Estimates, from a fitted model

Columns: ML-estimated Vickers hardness [GPa]; ML-estimated formation enthalpy [eV/atom]
YbSi$_2$ 4.46, -0.55
Cr2ErGe0.06Si1.94 6.4, -0.51
Ti$_{0.66}$Fe$_{1.34}$O$_3$ 7.2, -2.26
Ta3Co 10.2, -0.13
LaHo$_2$PO$_7$ 8.1, -3.66
HoSrCuS$_3$ 2.88, -1.92
PdP 6.1, -0.49
LaO 5.0, -3.13
Hf$_{0.55}$Zr$_{0.45}$B$_2$ 19.2, -1.10
AgCo$_2$S$_2$ 2.47, -0.34
Pb$_{0.3}$Ba$_{0.7}$F$_2$ 1.65, -3.57
Ti$_5$Al$_6$ 4.28, -0.40
YSn$_{12}$ 1.32, -0.20
Bi$_{2.92}$Pb$_{0.008}$Ba$_{0.012}$Te$_{1.01}$Se$_{1.73}$O$_{0.32}$ 0.99, -0.33
Bi1.35Sb0.5529P0.0171Pt 5.0, -0.37
cubic In$_{0.96}$Pt$_{0.02}$Ga$_{0.765}$Y$_{0.255}$Ag$_{0.03}$Te$_{0.94}$S$_{0.02}$ [No. 198] 2.25, -0.52
FeRhO$_3$ 10.5, -1.34
orthorhombic YbGe [No. 63] 3.22, -0.81
tetragonal Pd$_5$GeAs$_2$ [No. 140] 3.43, -0.48
ZrHf$_3$N$_2$ 10.5, -1.41
Mn$_{0.9}$Fe$_{0.1}$Cu$_2$GeSe$_4$ 2.44, -0.41
SbTe 0.75, -0.12
CdInTe 0.90, -0.28
Gd$_2$MgTi$_3$Ge$_3$C$_2$ 5.9, -0.71
Ti$_{0.82}$Mo$_{0.055}$Ta$_{0.045}$Al$_{1.08}$ 4.58, -0.40
Mn0.86Fe0.14NiGe 4.55, -0.30
Ga8Cu5 5.3, -0.13
cubic ScMgTiVMo [No. 229] 3.92, -0.09
Nb$_4$AlN$_3$ 4.22, -1.03
Al$_{0.64}$Fe$_{0.946}$Ga$_{0.1697}$Si$_{0.2443}$ 7.4, -0.34
cubic Sn$_{0.83}$Nb$_{0.17}$C [No. 225] 10.4, 0.39
Zn$_{0.0197}$Mn$_{0.4733}$Fe$_{2.473}$O$_4$ 8.3, -1.75